Estimated by a model fitted to DFT

trigonal Ge2As2Te5(0001)/cubic Na2S(111) / ML-predicted r2SCAN+rVV10 / W_sep 0.3 J/m2
4H SiC(10-10)/orthorhombic ZnCl2(110) / ML-predicted r2SCAN+rVV10 / W_sep 1.2 J/m2
hexagonal Ru7B3(11-20)/trigonal Co2AlSi2(11-20) / ML-predicted r2SCAN+rVV10 / W_sep 4.5 J/m2
rhombohedral HgIn(11-20)/MoSi2-type OsAl2(001) / ML-predicted r2SCAN+rVV10 (remark: this method failed a lab check: work of separation) / W_sep 1.6 J/m2
tetragonal AgLaOS(001)/tetragonal Ga2AsP(100) [zincblende (110)] / ML-predicted r2SCAN+rVV10 / W_sep 1 J/m2
hexagonal WC(10-10)/1T-PtTe2(0001) / ML-predicted r2SCAN+rVV10 / W_sep 1 J/m2
NaCl-type PaN(100)/hexagonal ScB2(10-11) / ML-predicted r2SCAN+rVV10 / W_sep 2 J/m2
cuprite Cu2O(110)/SnSe(100) [Pnma] / ML-predicted r2SCAN+rVV10 / W_sep 1.2 J/m2
I4/mmm WSi2(001) on Fm-3m HfN(100) / ML-predicted r2SCAN+rVV10 / W_sep 3.1 J/m2
face-centered cubic Al(110)/α-SrTa2O6(100) / ML-predicted r2SCAN+rVV10 (remark: this method failed a lab check: work of separation) / W_sep 1.4 J/m2
cubic CsCl(110)/tetragonal Na2HgO2(110) / ML-predicted r2SCAN+rVV10 / W_sep 0.3 J/m2
tetragonal Ta5Si3(110)/face-centered cubic Th(100) / ML-predicted r2SCAN+rVV10 / W_sep 3.2 J/m2
hexagonal Ru(10-11)/hexagonal TaB2(0001) / ML-predicted r2SCAN+rVV10 / W_sep 6 J/m2
tetragonal MnO2(100)/NaCl-type LiI(100) / ML-predicted r2SCAN+rVV10 / W_sep 0.6 J/m2
orthorhombic LaRh(010)/rhombohedral Pd20Te7(11-20) / ML-predicted r2SCAN+rVV10 / W_sep 2.3 J/m2
Pt(111)/Ta2O5(110) interface / ML-predicted r2SCAN+rVV10 (remark: this method failed a lab check: a work of adhesion's change between two substrates) / W_sep 1.2 J/m2